The (111) surface of FeSbS2O2 in P42/mmc (from the bulk band edges) was studied in ML-DFT (r2SCAN), where its IP equals 5.68 eV.

Within ML-r²SCAN+rVV10, Ba12Cu3Bi7Rh3 in Ccce is found to have a shear modulus of elasticity of 16.5 GPa.

HgCd₇Te₈ in F-43m, no. 216 was studied in ML-r²SCAN and r²SCAN+rVV10, where its high-frequency dielectric constant equals 8.2.

Pbam Bi2Al4O9(100) on C2/m Ni3Sn4(001) was studied in ML-r²SCAN+rVV10 (remark: this method failed a lab check), where its interfacial work of separation equals 0.89 J m-2.

SbInSe₃ in R3m, no. 160 was studied in ML-G0W0 with spin-orbit coupling, where its estimated Eg equals 0.72 eV.

amorphous silicon yttrium zirconium oxynitride (Si₀.₇₃Y₀.₁₅Zr₀.₁₂O₀.₈₂₆N₀.₇₃₃) was studied in ML-r²SCAN+rVV10 (remark: a learned potential made the glass), where its density ρ equals 3.55 g/cm3.

Within an ML model of a learned potential, amorphous silicon tantalum aluminum oxynitride (Si₀.₇₂Ta₀.₂Al₀.₀₈O₁.₅₂₄N₀.₃₅₇) is found to have a density ρ of 3.52 g/cm3.

Hf₄PtSi₃ in Pmm2, no. 25 was studied in ML-DFT (r2SCAN), where its Drude plasma frequency equals 3.49 eV.